Surrogate-model predictions for materials that may not exist

crystal & space group & theory & formation energy per atom [eV/atom] \\
\hline
triclinic ZnGa2TiO6 & P1 & ML-r2SCAN & -2.34 \\
tetragonal LiNdOTe & P4/nmm & ML-r2SCAN+rVV10 & -2.46 \\
rhombohedral Ca2BiIrO6 & R-3 & ML-r2SCAN & -1.90 \\
rhombohedral Sr2La2ThSe5 & R3 & ML-r2SCAN+rVV10 & -2.12 \\
orthorhombic PuV4O12 & Pbcn & ML-r2SCAN & -2.65 \\
monoclinic BaGd2CuO5 & C2/m & ML-r2SCAN+U & -2.97 \\
monoclinic Ta5C3P3 & C2/m & ML-PBEsol & -0.72 \\
rhombohedral HgNp(AlO3)2 & R-3 & ML-r2SCAN & -2.79 \\
hexagonal Th3AlC2 & P6_3/mmc & ML-PBEsol & -0.28 \\
rhombohedral Li2Ni2Si & R-3m & ML-r2SCAN & -0.34 \\
monoclinic LiLu14SbS8 & C2/m & ML-r2SCAN+rVV10 & -1.50 \\
Li3Be3W2N7 & Cmc21 & ML-r2SCAN+rVV10 & -0.94 \\
trigonal Cs2Zr(AsO4)2 & P-3 & ML-r2SCAN & -2.21 \\
orthorhombic HfZr3Bi2 & Cmmm & ML-r2SCAN & -0.30 \\
triclinic HgTiTeSe6 & P1 & ML-r2SCAN+rVV10 & -0.45 \\
monoclinic Ca4MgMn & C2/c & ML-r2SCAN & 0.05 \\
hexagonal Sc6RuSb2 & P-62m & ML-r2SCAN & -0.76 \\
rhombohedral Mo15SeO48 & R-3 & ML-r2SCANh & -1.89 \\
rhombohedral CdIn2Ga2P4Se & R3m & ML-r2SCAN+rVV10 & -0.45 \\
monoclinic RbCrO3Cl & P2_1/c & ML-r2SCAN+U & -1.82 \\
tetragonal Ca2Ir4PtBeB2 & P4/mbm & ML-r2SCAN & -0.64 \\
Ti3NbIn2 & P4/mmm & ML-r2SCAN & -0.20 \\
rhombohedral K3LiVCl6 & R-3c & ML-r2SCAN+U+rVV10 & -2.06 \\
orthorhombic Ta4Ir5Al & Pmmm & ML-r2SCAN & -0.69 \\
triclinic C7LaGdPt7Cl48 & P1 & ML-r2SCAN+rVV10 & -0.78 \\
monoclinic AgHg2GaTe4 & C2/c & ML-r2SCAN+rVV10 & -0.20 \\
tetragonal Sr4ON2 & P4_122 & ML-r2SCAN & -1.27 \\
K3La6HfTl3Se14S & P-1 & ML-r2SCAN+rVV10 & -1.74 \\
triclinic Rb2SiSb2SeF20 & P-1 & ML-r2SCAN+rVV10 & -2.74 \\
monoclinic Na2HgNiBr6 & P2_1/m & ML-r2SCAN+U & -1.05 \\
Mg5Rh4Sn & P4/mmm & ML-r2SCAN & -0.46 \\
trigonal CsScSnSe3 & P3 & ML-r2SCAN+rVV10 & -1.38 \\